Surrogate-model predictions

{"formula": "V2GaC(10-10)/TiN(100) junction", "xc": "ML-predicted r2SCAN+rVV10", "separation work [J/m^2]": 1.06}
{"formula": "Er(10-10)/Pt(100) junction", "xc": "ML-predicted r2SCAN+rVV10", "separation work [J/m^2]": 5.62}
{"formula": "Ir2P(110)/WS2(0001) junction", "xc": "ML-predicted r2SCAN+rVV10", "remark": "this method failed a lab check: work of separation", "separation work [J/m^2]": 0.95}
{"formula": "V3Si(110)/Ti2O(10-10) junction", "xc": "ML-predicted r2SCAN+rVV10", "separation work [J/m^2]": 4.89}
{"formula": "P21/m MoTe2(001) on P21/m Ir4Si5(100)", "xc": "ML-predicted r2SCAN+rVV10", "separation work [J/m^2]": 1.23}
{"formula": "SrCN2(11-20)/LaNbO4(22-1) junction", "xc": "ML-predicted r2SCAN+rVV10", "separation work [J/m^2]": 0.93}
{"formula": "SrTiN2(001)/CdO(100) junction", "xc": "ML-predicted r2SCAN+rVV10", "separation work [J/m^2]": 1.09}
{"formula": "Nb2B3(010)/LaBr3(10-10) junction", "xc": "ML-predicted r2SCAN+rVV10", "remark": "this method failed a lab check: work of separation", "separation work [J/m^2]": 0.73}
{"formula": "TaB2(0001)/CuMnAs(001) junction", "xc": "ML-predicted r2SCAN+rVV10", "separation work [J/m^2]": 4.46}
{"formula": "Pm-3m BaMoO3(100) on Fm-3m Ac(100)", "xc": "ML-predicted r2SCAN+rVV10", "separation work [J/m^2]": 2.92}
{"formula": "ScPd3(111)/MgAl2C2(0001) junction", "xc": "ML-predicted r2SCAN+rVV10", "remark": "this method failed a lab check: work of separation", "separation work [J/m^2]": 2.29}
{"formula": "AgIn5Se8(001)/AlInP2(100) [zincblende (110)] junction", "xc": "ML-predicted r2SCAN+rVV10", "separation work [J/m^2]": 0.34}
{"formula": "V3Ge(110)/Co2MnGe(100) junction", "xc": "ML-predicted r2SCAN+rVV10", "separation work [J/m^2]": 5.52}
{"formula": "V3B2(110)/TiPtGe(110) junction", "xc": "ML-predicted r2SCAN+rVV10", "remark": "this method failed a lab check: work of separation", "separation work [J/m^2]": 4.8}
{"formula": "Ta2N(10-10)/Ca3Ti2O7(110) junction", "xc": "ML-predicted r2SCAN+rVV10", "remark": "this method failed a lab check: work of separation", "separation work [J/m^2]": 2.47}
{"formula": "Os(0001)/orthorhombic BaTiO3(100) junction", "xc": "ML-predicted r2SCAN+rVV10", "remark": "this method failed a lab check: work of separation", "separation work [J/m^2]": 2.18}
{"formula": "Pt2Ge3(100)/NbRu(111) junction", "xc": "ML-predicted r2SCAN+rVV10", "separation work [J/m^2]": 3.98}
{"formula": "Rb2PtCl6(110)/SnO2(110) junction", "xc": "ML-predicted r2SCAN+rVV10", "separation work [J/m^2]": 0.37}
{"formula": "P4/nmm BaHBr(001) on Fm-3m NaCl(100)", "xc": "ML-predicted r2SCAN+rVV10", "separation work [J/m^2]": 0.17}
{"formula": "Rb2TeCl6(111)/GaGeTe(0001) junction", "xc": "ML-predicted r2SCAN+rVV10", "separation work [J/m^2]": 0.23}
{"formula": "Fm-3m Au(111) on P63/mmc CaIn2P2(0001)", "xc": "ML-predicted r2SCAN+rVV10", "remark": "this method failed a lab check: work of separation", "separation work [J/m^2]": 2.27}
{"formula": "LaH2(111)/SrF2(111) junction", "xc": "ML-predicted r2SCAN+rVV10", "remark": "this method failed a lab check: work of separation", "separation work [J/m^2]": 0.98}
{"formula": "Fm-3m Al(111) on P-3m1 HfS2(0001)", "xc": "ML-predicted r2SCAN+rVV10", "remark": "this method failed a lab check: work of separation", "separation work [J/m^2]": 0.53}
{"formula": "Pnma LaGaO3(100) on P-4m2 AlGaAs2(100) [zincblende (110)]", "xc": "ML-predicted r2SCAN+rVV10", "separation work [J/m^2]": 1.99}
{"formula": "TlCl(110)/SrCaGe(001) junction", "xc": "ML-predicted r2SCAN+rVV10", "separation work [J/m^2]": 1.08}
{"formula": "δ-NbN(100)/Ni(100) junction", "xc": "ML-predicted r2SCAN+rVV10", "separation work [J/m^2]": 2.88}
{"formula": "Co(0001) on MoO2(100) (tugarinovite structure)", "xc": "ML-predicted r2SCAN+rVV10", "remark": "this method has passed no lab check, and failed one on pairs that react", "ideal work of separation (W_sep) [J/m^2]": 2.09}
{"formula": "Re(0001)/CdSnAs2(110) junction", "xc": "ML-predicted r2SCAN+rVV10", "remark": "this method failed a lab check: work of separation", "separation work [J/m^2]": 2.56}
{"formula": "Ti2N(111)/CsAgO(110) junction", "xc": "ML-predicted r2SCAN+rVV10", "remark": "this method failed a lab check: work of separation", "separation work [J/m^2]": 2.57}
{"formula": "R-3c InF3(0001) on P3121 AlAsO4(0001)", "xc": "ML-predicted r2SCAN+rVV10", "separation work [J/m^2]": 1.29}
{"formula": "TaB2(10-11)/KInTe2(110) junction", "xc": "ML-predicted r2SCAN+rVV10", "remark": "this method failed a lab check: work of separation", "separation work [J/m^2]": 1.06}
{"formula": "Sc(0001) on a SrO(001) substrate", "xc": "ML-predicted r2SCAN+rVV10", "remark": "this method failed a lab check: a work of adhesion's change between two substrates", "ideal work of separation (W_sep) [J/m^2]": 1.23}